Wherever a method is named below, the value is a machine-learned estimate of what it would give, not a calculation or measurement. Some random noise has been added.

For the impurity-modified work of separation for Cr(110) in contact with baddeleyite-type ZrO2(111) across an interface containing 0.38 ML of hydrogen (remark: this method failed a lab check: a work of adhesion's change between two substrates), the ML-r2SCAN+rVV10 value is 1.3 J/m^2.
The entry for the Zr_Si–H_C complex in 3C-silicon carbide (F4̄3m, #216) records the ML-HSE06 association energy for neutral defects (> 0 is attractive) as about 1.8 eV.
Our ML-r²SCAN estimate of the segregation energy (final minus initial energy as the dopant leaves the semiconductor interior for the best interface site) for the palladium interstitial at the interface that Si(001) forms with Hf5Ga3 (relaxed from COD 1523286) (remark: an idealized interface) is about -3.2 eV.
ML-HSE06 binding energy (positive if they attract) (between neutral defects) for Mn substituting for Si adjacent to N substituting for O in zircon-type hafnium(IV) silicate: 2.1 eV.
For the work of separation for a film of Ag(001) on α-cristobalite-type SiO2(111) with a sheet density of 1.1e15 fluorine atoms per cm² at the interface (remark: not checked against measurements), the ML-r²SCAN value is 0.7 J/m^2.
The ML-r²SCAN number for the best-site segregation energy (interface minus semiconductor interior) of aluminum at an interstitial site at the buried interface of Y3Si5-covered Ge(001) (remark: an idealized interface) is about -2.8 eV.
At the ML-HSE06 level, the Eb (neutral defects, energy released on pairing) for a Zr-site vacancy complexed with Zr-site Sn in baddeleyite (ZrO2) is -0.3 eV.
The ML-HSE06 functional places the complex binding energy (> 0 is attractive) for neutral defects for Nb at an interstitial site neighboring vanadium at an interstitial site in zinc blende SiGe (long-range-ordered alloy) at 1.0 eV.
For the Sb(0001)-on-PdCoO2(01-12) interface carrying 2.5e14 hydrogen atoms per square centimetre (remark: not checked against measurements), the relaxed work of separation expected from ML-r²SCAN is about 0.42 J/m^2.
